Estimates, from a fitted model

# ML-estimated optical refractive index; ML-estimated enthalpy of formation ΔH_f [eV/atom]
Cs2Cd2W3O12, 1.8 -2.11
CdSe₀.₉₆S₀.₀₄, 2.5 -0.73
PrErO₃, 2.1 -3.84
RbNbS2, 3.7 -1.36
B₄Na₈O₁₆W₃, 1.7 -2.32
YPtTaO₆, 2.3 -2.57
ZnSe₂O₇, 1.7 -0.95
Sr₃BP₃O₁₂, 1.6 -3.11
Ca₉HgCl₁₂O₄, 1.7 -2.73
Na₄Y₂Pb₂S₉, 2.5 -1.36
HgB₂H₆F₂, 1.6 -0.64
BaCd₇H₁₂IBr₃, 2.1 -0.34
Rb₂TeF₆, 1.5 -2.57
Ba6Gd2W3O18, 2.1 -3.09
CaGeN₂, 2.2 -0.84
NdPtIn₅O₁₀, 2.2 -2.01
C(SF₃)₂ (No. 14), 1.4 -1.36
KTiAlH₂O₅, 1.7 -2.50
CaSiCl₆, 1.7 -1.94
ErAg3O18N6, 1.7 -0.56
NiH6Br2N2, 1.8 -0.53
BeZnSe₂, 2.4 -0.90
Sr₇B₄WO₁₆, 1.8 -3.05
SrFe(SiO₃)₂, 1.7 -2.95
K₂PtI₄, 2.0 -1.06
K₂CuCl₄, 1.7 -1.65
K₂H₄WO₆, 1.6 -1.69
BaTiSi₃Te₉, 3.3 -0.57
Lu₀.₀₄Y₁.₉₆O₃, 1.9 -3.95
Cr₂H₈Na₂NiS₁₂, 2.3 -0.52
TeBr₂ (tellurium dibromide), 2.7 -0.32
F₆H₈SiTa₂, 1.6 -1.44